Machine-learning estimates, not calculations

osmium dioxide (101)–strontium(001) interface by ML-r2SCAN+rVV10 (remark: this method has passed no lab check, and failed one on pairs that react) => work of interfacial separation per unit area 2.24 J/m²
film of scandium monosilicide (010) on RbHoS2(10-11) by ML-r2SCAN+rVV10 (remark: this method failed a lab check: work of separation) => interface separation energy 0.79 J/m²
film of cadmium telluride (110) on tin monoxide (001) by ML-r2SCAN+rVV10 => interface separation energy 0.21 J/m²
film of tantalum carbide (100) on MgAu(111) by ML-r2SCAN+rVV10 => interface separation energy 1.57 J/m²
Pnma Ni2Si(101) on R-3m Ge4As2Te7(0001) by ML-r2SCAN+rVV10 (remark: this method failed a lab check: work of separation) => interface separation energy 1.35 J/m²
film of Gd3BiO3(100) on barium orthovanadate (01-12) by ML-r2SCAN+rVV10 => interface separation energy 1.19 J/m²
Fm-3m CoSi2(110) on Fm-3m PrN(100) by ML-r2SCAN+rVV10 (remark: this method failed a lab check: work of separation) => interface separation energy 1.72 J/m²
film of silver phosphate (100) on zinc gallate (100) by ML-r2SCAN+rVV10 => interface separation energy 1.57 J/m²
Fm-3m TiN(100) on I4/mmm Y2BiO2(103) by ML-r2SCAN+rVV10 => interface separation energy 1.11 J/m²
K(110) on Al2O3(11−20) (corundum structure) by ML-r2SCAN+rVV10 (remark: this method failed a lab check: a work of adhesion's change between two substrates) => work of interfacial separation per unit area 0.72 J/m²
film of Ge4As2Te7(0001) on Cs2P3(111) by ML-r2SCAN+rVV10 => interface separation energy 0.3 J/m²
film of dititanium carbide (100) on scandium arsenide (100) by ML-r2SCAN+rVV10 => interface separation energy 1.84 J/m²
film of LaCd(110) on potassium selenide (111) by ML-r2SCAN+rVV10 (remark: this method failed a lab check: work of separation) => interface separation energy 0.41 J/m²
R-3m Ti8C5(01-12) on P-6m2 NbN(10-10) by ML-r2SCAN+rVV10 => interface separation energy 2.57 J/m²
film of Si3Ge(112) [diamond structure (110)] on Na2PtO2(010) by ML-r2SCAN+rVV10 => interface separation energy 1.21 J/m²
film of potassium zinc fluoride (100) on rhombohedral copper aluminum oxide (01-12) by ML-r2SCAN+rVV10 => interface separation energy 1.56 J/m²
film of platinum(110) on magnesium antimonide (0001) by ML-r2SCAN+rVV10 (remark: this method failed a lab check: work of separation) => interface separation energy 3.33 J/m²
P-3m1 Ni2In3(10-10) on Pnnm CrB4(100) by ML-r2SCAN+rVV10 => interface separation energy 3.38 J/m²
film of AgScO2(0001) on chromium sulfide bromide (001) by ML-r2SCAN+rVV10 => interface separation energy 0.6 J/m²
film of YZn(111) on potassium(111) by ML-r2SCAN+rVV10 => interface separation energy 0.9 J/m²
film of nickel antimonide (10-11) on barium cerate (010) by ML-r2SCAN+rVV10 (remark: this method failed a lab check: work of separation) => interface separation energy 1.29 J/m²
film of tantalum hemicarbide (0001) on Zr3Te(100) by ML-r2SCAN+rVV10 => interface separation energy 3.45 J/m²
film of aluminum(110) on dihafnium sulfide (0001) by ML-r2SCAN+rVV10 => interface separation energy 3.42 J/m²
film of copper indium sulfide (110) on ThNiSn(110) by ML-r2SCAN+rVV10 => interface separation energy 1.75 J/m²
film of lanthanum hexaboride (111) on Pm(0001) by ML-r2SCAN+rVV10 => interface separation energy 2.39 J/m²
Pd(111) on TiSi2(001) (C49 structure) by ML-r2SCAN+rVV10 (remark: this method has passed no lab check, and failed one on pairs that react) => work of interfacial separation per unit area 4.28 J/m²
film of Pd4Se(001) on bismuth ruthenate (100) by ML-r2SCAN+rVV10 => interface separation energy 2.12 J/m²
film of YCo5(0001) on Ta5Ge3(110) by ML-r2SCAN+rVV10 => interface separation energy 4.58 J/m²
film of PtSn(10-10) on BaB2Se6(001) by ML-r2SCAN+rVV10 (remark: this method failed a lab check: work of separation) => interface separation energy 0.42 J/m²
film of lanthanum hexaboride (111) on PdGa(111) by ML-r2SCAN+rVV10 => interface separation energy 1.95 J/m²
film of Ti5Al2C3(0001) on LaRh2(110) by ML-r2SCAN+rVV10 => interface separation energy 4.13 J/m²
film of Ti2AlC(0001) on yttrium niobate (010) by ML-r2SCAN+rVV10 (remark: this method failed a lab check: work of separation) => interface separation energy 2.46 J/m²